{"compound": "BaZn(TiO3)2", "space_group": "R-3", "system": "(0001) slab, from the bulk band edges", "method": "ML-DFT (r2SCAN)", "valence band maximum below the vacuum level [eV]": 4.3}
{"compound": "Sb3AsTe6", "space_group": "Cm", "system": "(101) slab, from the bulk band edges", "method": "ML-DFT (r2SCAN)", "valence band maximum below the vacuum level [eV]": 4.8}
{"compound": "K4OI2", "space_group": "I4/mmm", "system": "(100) surface, from the bulk band edges", "method": "ML-hybrid DFT (HSE06)", "valence band maximum below the vacuum level [eV]": 3.4}
{"compound": "Mg2GaSbN4", "space_group": "I-42m", "system": "(100) slab, from the bulk band edges", "method": "ML-hybrid DFT (HSE06)", "valence band maximum below the vacuum level [eV]": 6.4}
{"compound": "KH4C2PO6", "space_group": "P21", "system": "(100) surface, from the bulk band edges", "method": "ML-DFT (r2SCAN)", "valence band maximum below the vacuum level [eV]": 6.7}
{"compound": "CaNiSi4O10", "space_group": "P2", "system": "(010) slab, from the bulk band edges", "method": "ML-r2SCAN+U", "valence band maximum below the vacuum level [eV]": 7.2}
{"compound": "Cs4PbO4", "space_group": "P21/c", "system": "(001) slab, from the bulk band edges", "method": "ML-r2SCAN+rVV10", "valence band maximum below the vacuum level [eV]": 3.2}
{"compound": "CuFeO3", "space_group": "P21/c", "system": "(010) surface, from the bulk band edges", "method": "ML-DFT (r2SCAN)", "valence band maximum below the vacuum level [eV]": 6.5}
{"compound": "Fr2SnCl6", "space_group": "Fm-3m", "system": "(111) slab, from the bulk band edges", "method": "ML-hybrid DFT (HSE06)", "valence band maximum below the vacuum level [eV]": 7.7}
{"compound": "Li4Ni2Si3O10", "space_group": "C2/c", "system": "(100) slab, from the bulk band edges", "method": "ML-r2SCAN+U", "valence band maximum below the vacuum level [eV]": 5.9}
{"compound": "Sr2Sc2O5", "space_group": "Pbam", "system": "(101) slab, from the bulk band edges", "method": "ML-hybrid DFT (HSE06)", "valence band maximum below the vacuum level [eV]": 5.3}
{"compound": "SbMoO4", "space_group": "Cmmm", "system": "(010) slab, from the bulk band edges", "method": "ML-hybrid DFT (HSE06)", "valence band maximum below the vacuum level [eV]": 5.9}
{"compound": "Cs3Ga13As10", "space_group": "I-4", "system": "(102) slab, from the bulk band edges", "method": "ML-r2SCAN+rVV10", "valence band maximum below the vacuum level [eV]": 3.7}
{"compound": "BaGeSi3O9", "space_group": "P-6c2", "system": "(0001) slab, from the bulk band edges", "method": "ML-DFT (r2SCAN)", "valence band maximum below the vacuum level [eV]": 4.7}
{"compound": "Sr2W2O7", "space_group": "C2/c", "system": "(100) slab, from the bulk band edges", "method": "ML-hybrid DFT (HSE06)", "valence band maximum below the vacuum level [eV]": 3.5}
{"compound": "K2CS3", "space_group": "C2/c", "system": "(110) slab, from the bulk band edges", "method": "ML-r2SCAN+rVV10", "valence band maximum below the vacuum level [eV]": 4.6}